| Formula | Space group | Case | Theory | Remark | ε(+1/0) − E_v [eV] |
|---|---|---|---|---|---|
| tetragonal cadmium phosphide CdP₂ | P4₃2₁2 | germanium on the phosphorus site | ML-r2SCAN with HSE06 band edges | further charges may be stable | 0.27 |
| pyrite-type SiN₂ | - | sulfur on the nitrogen site | ML-r2SCAN with HSE06 band edges | further charges may be stable | 4.43 |
| Ba2Nb2O7 | Cmc21 | C on O's site | ML-r2SCAN with HSE06 band edges | further charges may be stable | 3.09 |
| tetragonal copper zinc indium sulfide CuZn₂InS₄ | I4̄2m | indium-on-sulfur antisite | ML-DD-RSH-CAM | further charges may be stable | 2.10 |
| monoclinic yttrium aluminum nitride YAl₃N₄ | Cm | zirconium on the yttrium site | ML-DFT-HSE06 | further charges may be stable | 3.42 |
| triclinic palladium indium oxide Pd₄In₂O₁₁ | P1̄ | interstitial hydrogen atom | ML-DFT-HSE06 | further charges may be stable | 1.70 |
| rhombohedral potassium silver arsenide K₃Ag₃As₂ | R3̄m | tungsten on the arsenic site | ML-r2SCAN+rVV10 with HSE06 band edges | further charges may be stable | 0.59 |
| trigonal ordered ZnSe₀.₅S₀.₅ | P3m1 | nickel on the zinc site | ML-r2SCAN with HSE06 band edges | further charges may be stable | 0.21 |
| hexagonal SiC | P6₃mc | interstitial hydrogen atom | ML-DFT-r2SCAN | further charges may be stable | 1.98 |
| BiInS3 | Pnma | interstitial H | ML-DD-RSH-CAM | further charges may be stable | 2.21 |
| tetragonal barium hafnium oxide Ba₄Hf₃O₁₀ | I4/mmm | sulfur on the oxygen site | ML-r2SCAN with HSE06 band edges | further charges may be stable | 1.12 |
| monoclinic ordered MgSnAs₀.₅P₁.₅ | C2 | chromium on the magnesium site | ML-DFT-HSE06 | further charges may be stable | 0.37 |
| monoclinic indium aluminum arsenide InAl₂As₃ | Cc | chromium on the indium site | ML-r2SCAN+rVV10 with HSE06 band edges | further charges may be stable | 0.34 |
| orthorhombic ZnMg₂SeS₂ | Cmc2₁ | aluminum on the zinc site | ML-DFT-HSE06 | further charges may be stable | 3.75 |
| monoclinic FeSr₂S₃O₁₁ | P2₁ | promethium on the strontium site | ML-DFT-HSE06 | further charges may be stable; 4f levels left out | 3.48 |
| tetragonal ZnCu₂SiTe₄ | I4̄2m | arsenic on the silicon site | ML-DFT-HSE06 | further charges may be stable | 0.33 |
| cubic Pb₂GeSe₄ | Fd3̄m | iodine on the selenium site | ML-r2SCAN+rVV10 with HSE06 band edges | further charges may be stable | 0.53 |
| cubic tin nitride Sn₃N₄ | Fd3̄m | antimony on the tin site | ML-DFT-HSE06 | further charges may be stable | 1.60 |
| monoclinic aluminum niobium oxide AlNbO₄ | C2/m | native niobium interstitial | ML-DFT-HSE06 | further charges may be stable | 4.19 |
| cubic barium lanthanum oxide BaLa₂O₄ | Fd3̄m | vanadium on the lanthanum site | ML-r2SCAN with HSE06 band edges | further charges may be stable | 3.34 |
| tetragonal titanium tin oxide TiSnO₄ | I4₁md | interstitial hydrogen atom | ML-DD-RSH-CAM | further charges may be stable | 3.69 |
| monoclinic zinc tungsten oxide ZnWO₄ | P2/c | nickel on the zinc site | ML-DFT-HSE06 | further charges may be stable | 0.93 |
| cubic ordered CaSe₀.₂₅S₀.₇₅ | Pm3̄m | iodine on the selenium site | ML-DFT-HSE06 | further charges may be stable | 3.21 |
| cubic ordered AlAs₀.₂₅P₀.₇₅ | P4̄3m | arsenic-on-aluminum antisite | ML-r2SCAN with HSE06 band edges | further charges may be stable | 1.33 |
| monoclinic calcium hafnium zirconium nitride Ca₃HfZr₂N₆ | C2/m | scandium on the calcium site | ML-r2SCAN with HSE06 band edges | further charges may be stable | 1.36 |
| trigonal calcium magnesium phosphide CaMg₂P₂ | P3̄m1 | native magnesium interstitial | ML-r2SCAN+rVV10 with HSE06 band edges | further charges may be stable | 2.02 |
| monoclinic lead aluminum oxide PbAl₂O₄ | P2₁ | native oxygen interstitial | ML-PBE0 | further charges may be stable | 0.99 |
| monoclinic aluminum vanadium oxide AlV₃O₉ | C2/c | chlorine on the oxygen site | ML-r2SCAN with HSE06 band edges | further charges may be stable | 2.67 |
| Rb2AgBi | Cmcm | Bi vacancy | ML-DFT-HSE06 | further charges may be stable | 1.28 |
| rhombohedral silver bismuth selenide AgBiSe₂ | R3̄m | selenium-on-silver antisite | ML-DFT-HSE06 | further charges may be stable | 0.43 |
| triclinic rubidium thallium sulfide RbTlS₄ | P1 | sulfur-site vacancy | ML-DD-RSH-CAM | further charges may be stable | 0.41 |